Estimates for ideal, clean interfaces

## orthorhombic tin monosulfide (100)/antifluorite sodium oxide (111) stack
surrogate r2SCAN+rVV10 results
work of separation W_sep: 0.3 J/m²

## cubic erbium antimonide (100)/tetragonal silver gallium selenide (101) stack
surrogate r2SCAN+rVV10 results
remark: this method failed a lab check: work of separation
work of separation W_sep: 0.77 J/m²

## potassium (110) on a Ta-terminated tungsten carbide-structured tantalum nitride (10−11) substrate
surrogate r2SCAN+rVV10 results
remark: this method has passed no lab check, and failed one on pairs that react
work of separation W_sep: 0.95 J/m²

## I4/mmm MoSi2(101) on Immm RbO(011)
surrogate r2SCAN+rVV10 results
remark: this method failed a lab check: work of separation
work of separation W_sep: 0.63 J/m²

## triclinic Fe3Al2Si3 (001)/tetragonal Th2N2Te (101) stack
surrogate r2SCAN+rVV10 results
work of separation W_sep: 2.29 J/m²

## trigonal silicon ditelluride (0001)/cubic Laves phase ScNi2 (111) stack
surrogate r2SCAN+rVV10 results
work of separation W_sep: 2.78 J/m²

## bcc potassium (111)/monoclinic cobalt monogermanide (100) stack
surrogate r2SCAN+rVV10 results
work of separation W_sep: 1.31 J/m²

## tetragonal TaMoN (001)/cubic vanadium dihydride (110) stack
surrogate r2SCAN+rVV10 results
work of separation W_sep: 1.95 J/m²

## P63/mmc NbSe2(0001) on 6H SiC(0001)A
surrogate r2SCAN+rVV10 results
remark: this method failed a lab check: work of separation
work of separation W_sep: 1.47 J/m²

## fcc gold (111)/cubic lithium sulfide (110) stack
surrogate r2SCAN+rVV10 results
remark: this method failed a lab check: work of separation
work of separation W_sep: 0.78 J/m²

## rhombohedral LaCuO3 (01-12)/L12 HfIr3 (100) stack
surrogate r2SCAN+rVV10 results
work of separation W_sep: 6.09 J/m²

## Im-3m Ta(111) on F-43m InP(111)A
surrogate r2SCAN+rVV10 results
remark: this method failed a lab check: work of separation
work of separation W_sep: 3.26 J/m²